Neural-network predictions for known or invented materials:

1. Hf36AlSn18P17 (No. 164): ML-DFT-r2SCAN E_form -0.8 eV per atom
2. TlBa3US6 (R-3c), (0001) surface: ML-r2SCAN+rVV10 IP 4.1 eV
3. C10H8ClNO2 (No. 2): ML-DFT-HSE06 predicted VBM–CBM gap 3.6 eV
4. (100)-oriented ScRh24Al7 surface (No. 225): ML-DFT-r2SCAN γ_surf 2.4 J m-2